{"formula": "AgTaO3 (silver tantalate)", "sg": "R-3c, rhombohedral", "case": "W_{Ta} center", "xc": "ML-hybrid DFT (HSE06)", "remark": "further charges may be stable", "transition level ε(+/0) measured from the VBM [eV]": 2.86}